Source of all values: a machine-learned model estimating the named method's output, not calculations or measurements. Some random noise has been added.

When Sb at a site normally held by S next to Mg on the Zn sublattice in zinc-blende ZnS is treated with ML-predicted HSE06, the association energy (energy released on pairing, with all species neutral) is -0.1 eV.
Q: What is the ML-predicted HSE06 neutral-pair binding energy for the La-on-Si substitution as a nearest neighbour of Ni at an interstitial site in Si? A: about 2.4 eV.
Based on ML-predicted r2SCAN, the segregation energy per atom (most stable interface position minus a position inside the semiconductor) for an extra Li atom between lattice sites at the interface between HfRu and Si(110) (remark: an idealized interface) is estimated at -0.86 eV.
As for Fe on the La sublattice and interstitial Ti on neighbouring sites in hexagonal La2O3, the defect binding energy (pair and separate parts all uncharged, positive means bound) with ML-predicted HSE06 comes out at 4.41 eV.
We report the ML-predicted HSE06 binding energy for Re substituting for Al paired with an interstitial Nb atom at nearest-neighbour distance in Al2O3 (C2/m) (remark: all defects neutral) as 3.81 eV.
Going by ML-predicted r2SCAN, the dopant segregation energy (positive if the dopant prefers the semiconductor interior to every interface site) for the Ta2AlC/Si(001) interface with a substitutional N atom (remark: an idealized interface) should be about -2.5 eV.
For the O interstitial paired with a single Pd atom replacing Ge at nearest-neighbour distance in Ge, the neutral binding energy (referenced to the two isolated neutral defects, positive if pairing is favoured) at the ML-predicted HSE06 level of theory is 0.2 eV.
ML-predicted HSE06 binding energy (drop in energy from two distant neutral defects to one neutral pair) for a single Co atom replacing Ge with an extra Cl atom between lattice sites as its nearest neighbour in germanium: 1.1 eV.
For Fe at an interstitial site at the interface of Eu (bcc) on SiGe(001) (remark: an idealized interface), the interface segregation energy (lowest-energy interface site minus semiconductor bulk site) expected from ML-predicted r2SCAN is -2.60 eV.
